# Output of a DFT surrogate for known or invented materials (not first-principles results)

| Compound | Space group | Method | Result |
|---|---|---|---|
| rhombohedral InSb₃(PO₄)₆ | R3 | ML-r²SCAN | ion-clamped dielectric constant 2.8 |
| cubic Cs₂TeNi(NO₂)₆ | Fm3̄ | ML-r2SCAN+U and HSE06 | ion-clamped dielectric constant 2.8 |
| tetragonal Zn₄OF₆ | P4₂/nmc | ML-r²SCAN | ε_∞ (r2SCAN) 2.7 |
| orthorhombic Ag₂MnGeSe₄ | Pmn2₁ | ML-r2SCAN and r2SCAN+rVV10 | ion-clamped dielectric constant 7.8 |
| monoclinic CsSb₅S₈ | Cm | ML-r²SCAN | ion-clamped dielectric constant 9 |
| orthorhombic K₂Li₄SbAs | Pmm2 | ML-r²SCAN | ε_∞ (r2SCAN) 5.6 |
| rhombohedral DyBiO₃ | R3̄c | ML-r²SCAN | ion-clamped dielectric constant 5.2 |
| rhombohedral Ba₃Sr₄O₇ | R3̄m | ML-HSE06, on the structure from r2SCAN+rVV10 | ε_∞ (HSE06) 3.5 |
| monoclinic Rb₂TlAlO₄ | C2 | ML-HSE | ion-clamped dielectric constant 3.1 |
| monoclinic BaBiZnF₇ | P2₁/c | ML-HSE06, on the structure from r2SCAN0 | ε_∞ (HSE06) 2.6 |
| cubic LiNO₃ | P4₃32 | ML-HSE | ion-clamped dielectric constant 2.2 |
| hexagonal NaScO₂ | P6₃/mmc | ML-HSE | ion-clamped dielectric constant 3.4 |
| Ba4PtSe3 | Pm-3m | ML-r2SCAN and r2SCAN+rVV10 | ion-clamped dielectric constant 5.9 |
| tetragonal PbTiSnO₆ | P4/n | ML-HSE | ion-clamped dielectric constant 5.1 |
| NiGe2O6 | P42/mnm | ML-HSE | ion-clamped dielectric constant 6.3 |
| orthorhombic MnBe₂N₂ | Cmc2₁ | ML-r²SCAN | ion-clamped dielectric constant 6.7 |
| triclinic Sr₃ScCuGeSe₇ | P1̄ | ML-r²SCAN | ε_∞ (r2SCAN) 6.7 |
| orthorhombic NiCrO₄ | Cmcm | ML-r²SCAN | ion-clamped dielectric constant 5.0 |
| NaBa3NbO6 | R-3c | ML-r²SCAN | ion-clamped dielectric constant 4.0 |
| cubic PrTeF | P2₁3 | ML-r²SCAN | ε_∞ (r2SCAN) 6.8 |
| trigonal KScW₂O₈ | P3̄m1 | ML-HSE | ion-clamped dielectric constant 2.8 |
| monoclinic K₂In₂PbSe₆ | Cc | ML-r²SCAN | ion-clamped dielectric constant 5.9 |
| orthorhombic NaErTi₁₅O₃₂ | Pmm2 | ML-B3LYP | ion-clamped dielectric constant 4.2 |
| tetragonal SrCa₃La₂O₇ | P4̄2₁c | ML-HSE | ion-clamped dielectric constant 3.7 |
| cubic MgLa₂O₄ | Fd3̄m | ML-r²SCAN | ion-clamped dielectric constant 3.8 |
| trigonal BaSrZn₂O₂S₂ | P3m1 | ML-r²SCAN | ion-clamped dielectric constant 4.4 |
| tetragonal ZnIn₂TeSe₃ | P4̄2m | ML-HSE | ion-clamped dielectric constant 7.0 |
| NiCr3O8 | P1 | ML-HSE | ion-clamped dielectric constant 5.3 |
| monoclinic K₂NaMnO₄ | P2₁/m | ML-r²SCAN | ε_∞ (r2SCAN) 2.9 |
| monoclinic ScBi₃N₄ | Cm | ML-r²SCAN | ε_∞ (r2SCAN) 10 |
| CaB2O4 | P21/c | ML-r²SCAN | ion-clamped dielectric constant 3.0 |
| monoclinic Li₄Mn₂CrGaO₈ | P2₁ | ML-r²SCAN | ε_∞ (r2SCAN) 4.3 |